According to ML-r2SCAN+rVV10, ZrSiGaOx glass (Zr:Si:Ga = 62:26:12) (remark: a learned potential made the glass) has a mass density ρm of 4.59 g/cc.